Machine-learning estimates, not calculations

Al2SiO5(101)/Cu(001) interface | ML-r2SCAN+rVV10 (remark: this method failed a lab check: a work of adhesion's change between two substrates) | work of separation 0.85 J/m^2
Fm-3m Ag(100) on Fm-3m Yb(111) | ML-r2SCAN+rVV10 | work of separation 2.1 J/m^2
Fm-3m ZrB12(100) on P2/c GdTaO4(001) | ML-r2SCAN+rVV10 (remark: this method failed a lab check: work of separation) | work of separation 2.05 J/m^2
I-42m V3S(101)/Fm-3m AcH2(110) interface | ML-r2SCAN+rVV10 | work of separation 1.62 J/m^2